README: all listed values are machine-learned estimates of what the stated method would give and should not be cited as calculations or measurements. Some random noise has been added.

For the relaxed work of adhesion for the In(101)/La-ended La2SiO5(010) (X1 oxyorthosilicate structure) boundary decorated with C at a dose of 1.0e15 cm^-2 (remark: not checked against measurements), the ML-predicted r2SCAN value is 0.1 J/m².
Checked the ML-predicted r2SCAN+rVV10 relaxed work of separation for the Sn(100)/Ga-ended 211 MAX-type Ti2GaC(0001) interface after the addition of 6.2 atoms/nm² of Cl (remark: this method has passed no lab check, and failed one on pairs that react) and got about 0.5 J/m².
In the case of the interface between Pd(001) and PtCoO2(01-12) (delafossite structure) containing B at 0.89 monolayer coverage (remark: this method has passed no lab check, and failed one on pairs that react), the work of separation from ML-predicted r2SCAN+rVV10 is 2.46 J/m².
Within the ML-predicted r2SCAN+rVV10 approximation, the work of separation after relaxation for Pt(001)/HfO2(-111) (baddeleyite structure) with a sheet density of 1.2e15 H atoms per cm² between film and substrate (remark: this method failed a lab check: a work of adhesion's change between two substrates) takes the value 0.5 J/m².
